All results below come from a machine-learned surrogate that estimates what the named method would give; none is a calculation or measurement. Some random noise has been added.

ML-predicted r2SCAN | the Zn interstitial at the plane of contact between EuSi2 and Si(001) (remark: an idealized interface) | segregation energy (negative when the best interface site is more stable than a site inside the semiconductor) | -1.87 eV
Result for a complex of a single Au interstitial and Pt on the Zn sublattice at nearest-neighbour separation in zinc-blende ZnTe (remark: all defects neutral), ML-predicted HSE06 level, defect-defect binding energy: 1.9 eV.
In the ML-predicted HSE06 description of a defect pair in rutile TiO2 with a single Sr atom replacing Ti next to the B_Ti substitutional defect, the pair binding energy (neutral charge states, negative if unbound) is about 0.12 eV.
The predicted defect-pair binding energy for a vacancy on the O sublattice and one Si atom in place of a host O atom side by side in SnO (remark: all defects neutral), using ML-predicted HSE06, is 0.9 eV.
The value we adopt for the ML-predicted r2SCAN relaxed work of separation (cost per unit area of detaching the film, with the impurity on the more favourable face) of a layer of Os(0001) on a substrate of δ-MoN-type MoN(10-10) with N at a coverage of 0.80 ML sandwiched between them (remark: not checked against measurements) is 1.2 J/m2.
With ML-predicted r2SCAN, the relaxed separation energy per unit area for TiN(001) bonded to C49-type TiSi2(111) with a sheet density of 5.8e14 H atoms per cm² in between (remark: not checked against measurements) is 0.8 J/m².
In ML-predicted HSE06, the pair binding energy (energy of the isolated neutral defects minus that of the neutral pair) associated with one Cr atom in an interstitial position adjacent to substitutional Cl in Si is 1.90 eV.
In ML-predicted HSE06, the pairwise binding energy associated with a pair of adjacent defects in Cu2O comprising a single Sr atom replacing Cu and Sb at a site normally held by Cu (remark: all defects neutral) is about 1.11 eV.
In the case of an interstitial Mn atom bound to a vacant site bordered by three Te in substitutional positions in Si (Fd-3m), the interstitial trapping energy (energy before capture minus energy after, neutral charge states throughout) from ML-predicted HSE06 is about 1.1 eV.
The segregation energy (negative when the best interface site is more stable than a site inside the semiconductor) obtained with ML-predicted r2SCAN for Bi at a site normally held by Si placed at the OsO2 (relaxed from COD 9007542)-on-SiGe(001) interface (remark: an idealized interface) is -1.19 eV.
